# Estimates from a network trained on simulations for real and hypothetical materials

At the ML-r²SCAN+U level, Cu$_{16}$La$_{15}$O$_{48}$Sn (P1, no. 1) shows a hole eff. mass of 2.4 m₀.
At the ML-DFT-r2SCAN level, GdO$_6$PtTa (P312, no. 149) shows a hole eff. mass of 2.7 m₀.
According to ML-r²SCAN+rVV10, RbSb2 (P-3) has a hole eff. mass of 0.6 m₀.
According to ML-DFT-r2SCAN, Cs9K5TiF20 (P21/c) has a hole eff. mass of 16 m₀.
According to ML-r²SCAN+rVV10, SrSCl (Cmce) has a hole eff. mass of 0.9 m₀.
According to ML-r²SCAN+U, Na$_4$NiO$_3$ (Cc, no. 9) has a hole eff. mass of 21 m₀.
According to ML-DFT-r2SCAN, BaF$_5$Sc (C2/c, no. 15) has a hole eff. mass of 11 m₀.
At the ML-r²SCAN+rVV10 level, AuC$_{18}$Cl$_{18}$N$_6$NaO$_2$S$_6$ (P-1, no. 2) shows a hole eff. mass of 8 m₀.
At the ML-r²SCAN+rVV10 level, AlF4 (C2/m) shows a hole eff. mass of 8 m₀.
At the ML-HSE06 with spin-orbit coupling where it matters, averaged at 300 K, over all directions level, RbRhSe$_2$ (R-3m, no. 166) shows an avg. m$_h$* at the HSE06 level of 1.2 m₀.
At the ML-r²SCAN+rVV10 level, AlF$_4$H$_3$O (P-1, no. 2) shows a hole eff. mass of 10 m₀.
At the ML-DFT-r2SCAN level, CaHf$_2$O$_6$Rb$_2$ (C222$_1$, no. 20) shows a hole eff. mass of 4 m₀.
According to ML-r²SCAN+rVV10, Bi$_2$Ca$_4$Se (I-42d, no. 122) has a hole eff. mass of 0.4 m₀.
At the ML-r²SCAN+U+rVV10 level, F$_4$La (P2$_1$/c, no. 14) shows a hole eff. mass of 9 m₀.
According to ML-DFT-r2SCAN, BiO$_6$SbZr (P-31c, no. 163) has a hole eff. mass of 0.6 m₀.
According to ML-DFT-r2SCAN, LiMg$_2$N$_4$Re (Pmn2$_1$, no. 31) has a hole eff. mass of 3.0 m₀.
According to ML-r²SCAN+rVV10, averaged at 300 K, C19H14O3 (P-1) has an avg. m$_h$* of 9 m₀.
According to ML-DFT-r2SCAN, Al$_{15}$Dy$_9$Li$_4$Mn$_2$S$_{42}$ (P-1, no. 2) has a hole eff. mass of 3 m₀.
At the ML-r²SCAN+rVV10 level, As$_2$Rb$_2$Si (Ibam, no. 72) shows a hole eff. mass of 0.9 m₀.
According to ML-r²SCAN+rVV10, Cl$_2$MgN$_2$ (C2/m, no. 12) has a hole eff. mass of 5 m₀.
At the ML-r²SCAN+rVV10 level, SrB$_2$O(OMo)$_6$·2H$_2$O (P-1, no. 2) shows a hole eff. mass of 8 m₀.
At the ML-r²SCAN+rVV10 level, Ag$_4$S$_4$Si (P4$_2$/nmc, no. 137) shows a hole eff. mass of 0.9 m₀.
According to ML-r²SCAN+rVV10, BiLaO$_6$Sb (P-1, no. 2) has a hole eff. mass of 6 m₀.
At the ML-DFT-r2SCAN level, GaHNaSb (P3m1, no. 156) shows a hole eff. mass of 0.4 m₀.